{"formula": "a-LaYSiTiON (27.3 at.% La, 7.2 at.% Y, 6.3 at.% Si, 1.3 at.% Ti, 40 at.% O and 18 at.% N)", "xc": "ML-r2SCAN", "remark": "a learned potential made the glass", "ΔE_form [eV per atom]": -2.73}
{"formula": "Cs2CoFeH6", "sg": "P-3m1", "xc": "ML-HSE06", "predicted band gap [eV]": 2.30}